Machine-learning estimates, not calculations

We ran ML-predicted r2SCAN+rVV10 on the Ni (111)/ScAl₃ (100) interface and found that its work of separation W_sep is 4.28 J m-2.
When the GaGeTe (0001)/trigonal La₂O₃ (011̄1) interface is calculated with ML-predicted r2SCAN+rVV10, the work of separation W_sep is 0.38 J m-2.
When the ZrRh₃ (100)/InAs (100) interface is calculated with ML-predicted r2SCAN+rVV10 (remark: this method failed a lab check: work of separation), the work of separation W_sep is 3.42 J m-2.
When the NiGe (101)/InTaO₄ (110) interface is calculated with ML-predicted r2SCAN+rVV10 (remark: this method failed a lab check: work of separation), the work of separation W_sep is 1.28 J m-2.